formula & symmetry & case & theory & remark & result \\
\hline
Ca-Y-Zr-Cu compound Ca3Y4Zr2Cu9 & Cmmm & - & ML-r2SCAN & - & bulk modulus 66 GPa \\
Cu3Au(111) bonded to YLF(112) & - & - & ML-r2SCAN+rVV10 with HSE06 band edges & - & electron barrier 4.36 eV \\
Rb2CaPb2S4 & C2/m & - & ML-r2SCAN+rVV10 & - & hole mass 1.03 m_e \\
Nb4V4N7O9 & P1 & - & ML-r2SCAN & - & shear modulus 94 GPa \\
a-Y0.9Er0.1O1.5/InGaAs2 & - & - & ML-r2SCAN with hybrid band edges & a learned potential made the glass; this method failed a lab check; 4f levels left out & electron barrier 2.51 eV \\
SrNiFe4O8 (strontium nickel iron oxide) & R3m & - & ML-r2SCAN+U & - & mean electron effective mass 3.8 electron masses \\
Ba2SnS4 & P21/c & - & ML-r2SCAN & - & mean lattice thermal conductivity with one isotope of each element at 300 K by the Boltzmann equation in r2SCAN 0.51 W/(m K) \\
Ba2CaS3 (barium calcium sulfide) & P-3m1 & (01-12)-oriented surface, from the bulk band edges & ML-HSE06 & - & ionization potential 4.93 eV \\
Y3Sc5O12 (yttrium scandium oxide) & Ia-3d & T = 300 K & ML-r2SCAN & - & isotopically pure lattice thermal conductivity 2.55 W/(m K) \\
Ag3Fe3TiO8 (silver iron titanium oxide) & P2/m & - & ML-r2SCAN+U & - & shear modulus 35.7 GPa \\
Mo3Pt3Se4O22 & Ama2 & - & ML-r2SCAN+rVV10 & - & shear modulus 23.8 GPa \\
gold(001) bonded to nickel germanide (111) & - & - & ML-r2SCAN+rVV10 & this method failed a lab check & work of separation 2.27 J/m² \\